# Properties predicted by machine learning for known or invented materials (not calculations)

Crystal & Theory & Remark & Work of separation [J/m²] \\
\hline
P-6m2 ZrTe(10-10) on I41md TaP(001) & ML-r2SCAN+rVV10 & this method failed a lab check & 2.55 \\
tetragonal FePt (100) deposited on orthorhombic CaAg (010), fit 3 & ML-r2SCAN+rVV10 & this method failed a lab check & 2.81 \\
cubic Nb (110) deposited on tetragonal PbClF (001) & ML-r2SCAN+rVV10 & this method failed a lab check & 1.08 \\
Fm-3m Al(110) on Pm-3m NiAl(110), fit 2 & ML-r2SCAN+rVV10 & this method failed a lab check & 2.53 \\